# A fitted model's guesses for real and hypothetical materials (not simulated directly)

orthorhombic SrPdSi2Cu (space group Cmcm, orthorhombic)
functional: ML-r2SCAN
position of the lowest plasmon resonance: 14 eV

cubic Ga4N (space group Pm-3m, cubic)
functional: ML-r2SCAN
position of the lowest plasmon resonance: 14 eV

orthorhombic Y3AgPt2AlGe2 (space group Amm2, orthorhombic)
functional: ML-r2SCAN
position of the lowest plasmon resonance: 15 eV

tetragonal Sc4HfCo (space group P4/mmm, tetragonal)
functional: ML-r2SCAN
position of the lowest plasmon resonance: 14 eV

hexagonal Sc3Rh2Fe3 (space group P-62m, hexagonal)
functional: ML-r2SCAN
position of the lowest plasmon resonance: 11 eV

SrNi2Al4 (space group P3m1)
functional: ML-r2SCAN
position of the lowest plasmon resonance: 14 eV

tetragonal LaIrInGa2 (space group P4/nmm, tetragonal)
functional: ML-r2SCAN
position of the lowest plasmon resonance: 13 eV

hexagonal Ba4SrMg6 (space group P-6m2, hexagonal)
functional: ML-r2SCAN
position of the lowest plasmon resonance: 8 eV

rhombohedral BaNi2Ge (space group R-3m, rhombohedral)
functional: ML-r2SCAN
position of the lowest plasmon resonance: 11 eV

hexagonal Sc4Co5Pd5PtRh (space group P-6m2, hexagonal)
functional: ML-r2SCAN
position of the lowest plasmon resonance: 10 eV

Ba4Ti3Al2Pd (space group C2/c)
functional: ML-r2SCAN
position of the lowest plasmon resonance: 10 eV

tetragonal Hg5Ag4Bi (space group P4/mmm, tetragonal)
functional: ML-r2SCAN
position of the lowest plasmon resonance: 9 eV

Ta3GeN (space group Cmcm)
functional: ML-r2SCAN
position of the lowest plasmon resonance: 21 eV

tetragonal BaBi2 (space group I4/mmm, tetragonal)
functional: ML-r²SCAN+rVV10
position of the lowest plasmon resonance: 10 eV

tetragonal Pr2ZnBi4 (space group P-4m2, tetragonal)
functional: ML-r²SCAN+rVV10
position of the lowest plasmon resonance: 14 eV

monoclinic Zr6P2NS3 (space group C2/m, monoclinic)
functional: ML-r2SCAN
position of the lowest plasmon resonance: 20 eV

orthorhombic CaHf4N5 (space group Immm, orthorhombic)
functional: ML-r2SCAN
position of the lowest plasmon resonance: 2 eV

Ba3Ir2Si2 (space group Cmcm)
functional: ML-r2SCAN
position of the lowest plasmon resonance: 11 eV

hexagonal Sc7Al15Zn4Ga23 (space group P6_3/m, hexagonal)
functional: ML-r2SCAN
position of the lowest plasmon resonance: 14 eV

hexagonal Y4SnC2Hg (space group P-6m2, hexagonal)
functional: ML-r2SCAN
position of the lowest plasmon resonance: 12 eV

HfTa4Mo (space group C2/m)
functional: ML-r2SCAN
position of the lowest plasmon resonance: 21 eV

monoclinic HfTi8Nb2 (space group C2/m, monoclinic)
functional: ML-r2SCAN
position of the lowest plasmon resonance: 11 eV

tetragonal AgBa5Sn (space group I4/mmm, tetragonal)
functional: ML-r2SCAN
position of the lowest plasmon resonance: 7 eV

tetragonal Ta2Nb3Au (space group P4/mmm, tetragonal)
functional: ML-r2SCAN
position of the lowest plasmon resonance: 18 eV